Estimates, from a fitted model

Columns: ML-estimated band gap [electron volts]; ML-estimated enthalpy of formation from the elements [eV per atom]; ML-estimated bulk modulus [GPa]; ML-estimated dielectric constant ε_∞
Ge0.2Te0.63Pb0.37Se0.8 is 0.76 -0.27 30.9 15.9
Sc2CrO6 is 2.4 -2.88 137 5.0
Ag2GeSe2.36S0.64 is 1.3 -0.25 44.6 8.2
Na2In2SiTe6 is 1.8 -0.55 18.7 6.7
Ba0.5Cd0.5Te [Fm-3m] is 1.8 -1.23 31.5 7.6
Eu5SiBr6O4 is 2.3 -2.77 38.8 3.54
Pb0.2Ba0.8PdBr4O12 is 2.2 -0.41 22.4 3.56
Li3LaSb2 [P-3m1] is 0.57 -0.95 42.9 12.2
GdSc2BiO6 is 3.4 -3.18 146 5.0
Ba0.9978Ca0.0022S is 3.8 -2.40 47.4 4.36
ScInO3 is 4.1 -2.92 181 3.97
RbLu(GeO3)2 [Pnma] is 4.9 -2.52 74 2.97
Gd3Re0.05Os0.95O7 is 1.4 -3.03 146 5.5
CdGa2Te2Se2 is 2.0 -0.60 37.0 7.5
Sr2YInTe5 is 1.4 -1.42 33.0 7.3
calcium thiosilicate (Ca2SiS4) is 3.7 -1.80 47.0 4.34
As2BeGe is 1.4 -0.21 78 10.6
CrPS3.6O0.4 is 1.5 -0.72 28.2 6.4
Na2LiIrC6N6 is 5.7 -0.15 23.1 2.61
Na2AgSb3Te6 [P21/c] is 0.64 -0.37 31.0 18.6
Sm2Mn3As4S12 is 1.6 -0.92 45.9 8.0
Nb0.3Hf0.5N0.5O1.7 is 2.9 -2.71 155 4.83
Ca3As2S0.06O7.94 is 5.3 -2.61 84 2.98
Sr3Ag2GeI4 is 1.7 -1.23 26.3 5.7
As2I3Nd5O9 is 3.2 -2.77 62 4.63
Mg0.98Fe0.02CdSn2P4 [I-4] is 1.5 -0.29 64 9.1
Bi0.41Sb0.59SI is 1.7 -0.36 22.4 9.7
CaAlGeH [P3m1] is 0.74 -0.50 49.1 11.9
GaAs0.6Sb0.4 is 0.8 -0.32 67 12.9
KTa(PO3)2 is 4.4 -2.60 31.8 2.96
Si0.05C0.95 is 4.4 0.01 358 5.8
Mg1.2Hg0.8GeS4 is 2.8 -0.84 47.5 5.5